Estimates for ideal, clean interfaces

Formula & Theory & Remark & Work of separation [J/m^2] \\
\hline
tetragonal Mn2Au(110)/hexagonal Zr2N2S(0001) stack & surrogate r²SCAN+rVV10 & this method failed a lab check: work of separation & 1.79 \\
NiSi2(111) covered by Pb(111) & surrogate r²SCAN+rVV10 & this method has passed no lab check, and failed one on pairs that react & 1.25 \\
trigonal Ni2In3(10-10)/tetragonal In(101) stack & surrogate r²SCAN+rVV10 & - & 1.93 \\
I4/mcm Pt3Ge(211) on Fd-3m LaRu2(111) & surrogate r²SCAN+rVV10 & - & 3.56 \\
B-terminated ScB2(0001) covered by AgMg(110) & surrogate r²SCAN+rVV10 & this method has passed no lab check, and failed one on pairs that react & 3.24 \\
cubic YZn(100)/hexagonal C(0001) stack & surrogate r²SCAN+rVV10 & - & 1.25 \\
cubic PdCu3(111)/tetragonal Cs2HgO2(001) stack & surrogate r²SCAN+rVV10 & this method failed a lab check: work of separation & 0.5 \\
tetragonal Nb5Se4(110)/trigonal CaMg2N2(10-11) stack & surrogate r²SCAN+rVV10 & this method failed a lab check: work of separation & 1.32 \\
cubic Rb2Te(110)/cubic CoCr2O4(110) stack & surrogate r²SCAN+rVV10 & - & 1.11 \\
hexagonal WN(0001)/cubic Pd(110) stack & surrogate r²SCAN+rVV10 & - & 4.96 \\
tetragonal Sn(110)/hexagonal Pr(0001) stack & surrogate r²SCAN+rVV10 & - & 2.26 \\
orthorhombic BaZnOS(010)/monoclinic AlNbO4(001) stack & surrogate r²SCAN+rVV10 & - & 0.49 \\
hexagonal AlB2(10-11)/tetragonal BaHCl(001) stack & surrogate r²SCAN+rVV10 & this method failed a lab check: work of separation & 0.41 \\
cubic HoTe(100)/cubic Si(100) stack & surrogate r²SCAN+rVV10 & this method failed a lab check: work of separation & 1.45 \\
trigonal TiTe2(0001)/cubic LuPd(110) stack & surrogate r²SCAN+rVV10 & - & 1.69 \\
tetragonal NbP(103)/cubic ScRh3(110) stack & surrogate r²SCAN+rVV10 & - & 4.09 \\
cubic LaSe(100)/rhombohedral AlF3(10-11) stack & surrogate r²SCAN+rVV10 & this method failed a lab check: work of separation & 0.85 \\
orthorhombic V2C(110)/cubic Co(100) stack & surrogate r²SCAN+rVV10 & - & 4.89 \\
tetragonal BaTe2(112)/cubic KBr(100) stack & surrogate r²SCAN+rVV10 & - & 0.29 \\
R-3m PtCoO2(01-12) on F-43m GaN(111)B & surrogate r²SCAN+rVV10 & this method failed a lab check: work of separation & 1.99 \\
cubic Nb3Ge(100)/triclinic Mg2V2O7(010) stack & surrogate r²SCAN+rVV10 & this method failed a lab check: work of separation & 1.92 \\
hexagonal Ti3Al(0001)/hexagonal Hf3Al3C5(0001) stack & surrogate r²SCAN+rVV10 & - & 3.38 \\
P63mc AlN(0001)A on C2/m MnPS3(001) & surrogate r²SCAN+rVV10 & - & 1.11 \\
Fm-3m Au(110) on Pm-3m PbTiO3(110) & surrogate r²SCAN+rVV10 & this method failed a lab check: work of separation & 0.83 \\